Machine-learning estimates, not calculations

According to ML-predicted r2SCAN+rVV10, Fe (110)/Ti-terminated Ti2AlC (0001) (211 MAX structure) (remark: this method has passed no lab check, and failed one on pairs that react) has an interfacial work of separation of 4.76 J/m^2.
At the ML-predicted r2SCAN+rVV10 level, Im-3m Ta(110) on Pm-3m ScAl3(100) shows an interfacial work of separation of 3.89 J/m^2.
At the ML-predicted r2SCAN+rVV10 level, HoRh (110)/Mo3Al2C (110) shows an interfacial work of separation of 3.42 J/m^2.
At the ML-predicted r2SCAN+rVV10 level, ScPt3 (100)/AgCl (100) (remark: this method failed a lab check: work of separation) shows an interfacial work of separation of 1.83 J/m^2.
At the ML-predicted r2SCAN+rVV10 level, Ni2Ge (100)/Cu2ZnGeS4 (001) (remark: this method failed a lab check: work of separation) shows an interfacial work of separation of 1.56 J/m^2.
According to ML-predicted r2SCAN+rVV10, P6/mmm ThNi2(10-10) on C2/m As2Te3(001) (remark: this method failed a lab check: work of separation) has an interfacial work of separation of 3.28 J/m^2.
According to ML-predicted r2SCAN+rVV10, CoAl (100)/PdSi (011) has an interfacial work of separation of 4.57 J/m^2.
At the ML-predicted r2SCAN+rVV10 level, HfH2 (101)/ZrTe (10-11) shows an interfacial work of separation of 1.97 J/m^2.
According to ML-predicted r2SCAN+rVV10, NiSi (001)/Sc2O3 (110) (remark: this method failed a lab check: work of separation) has an interfacial work of separation of 2.14 J/m^2.
At the ML-predicted r2SCAN+rVV10 level, Au (110)/Cs (110) shows an interfacial work of separation of 1.21 J/m^2.
At the ML-predicted r2SCAN+rVV10 level, TiIr3 (100)/VTc (110) shows an interfacial work of separation of 5.83 J/m^2.
According to ML-predicted r2SCAN+rVV10, Fm-3m VH2(110) on Fm-3m MgSe(100) (remark: this method failed a lab check: work of separation) has an interfacial work of separation of 0.83 J/m^2.
According to ML-predicted r2SCAN+rVV10, Pd(001) on Sn-ended SrSnO3(010) (orthorhombic perovskite structure) (remark: this method failed a lab check: a work of adhesion's change between two substrates) has an interfacial work of separation of 1.87 J/m^2.
According to ML-predicted r2SCAN+rVV10, P63/mmc V2AlC(0001) on Pnna SnWO4(010) (remark: this method failed a lab check: work of separation) has an interfacial work of separation of 1.35 J/m^2.
According to ML-predicted r2SCAN+rVV10, Re (0001)/VSi-terminated V3Si (001) (A15 structure) (remark: this method has passed no lab check, and failed one on pairs that react) has an interfacial work of separation of 5.53 J/m^2.
At the ML-predicted r2SCAN+rVV10 level, TiN (001)/SiC (10−10) (4H structure) (remark: this method failed its lab check) shows an interfacial work of separation of 2.23 J/m^2.
At the ML-predicted r2SCAN+rVV10 level, Bi2O2S (021)/AgGaTe2 (110) shows an interfacial work of separation of 0.3 J/m^2.
According to ML-predicted r2SCAN+rVV10, TmAu (100)/Ba3SnO (100) has an interfacial work of separation of 1.73 J/m^2.
According to ML-predicted r2SCAN+rVV10, YCu5 (10-10)/Sr2NBr (0001) (remark: this method failed a lab check: work of separation) has an interfacial work of separation of 0.65 J/m^2.
At the ML-predicted r2SCAN+rVV10 level, Ta (110)/ScRh3 (100) shows an interfacial work of separation of 6.33 J/m^2.
At the ML-predicted r2SCAN+rVV10 level, Ti5Te4 (100)/HgF2 (111) (remark: this method failed a lab check: work of separation) shows an interfacial work of separation of 2.1 J/m^2.
At the ML-predicted r2SCAN+rVV10 level, NbP (001)/CaIn2P2 (0001) (remark: this method failed a lab check: work of separation) shows an interfacial work of separation of 2.67 J/m^2.
According to ML-predicted r2SCAN+rVV10, SmRh (110)/TiSi2 (111) [Fddd] has an interfacial work of separation of 2.85 J/m^2.
At the ML-predicted r2SCAN+rVV10 level, Lu (0001)/Cu2SiS3 (010) (remark: this method failed a lab check: work of separation) shows an interfacial work of separation of 2.76 J/m^2.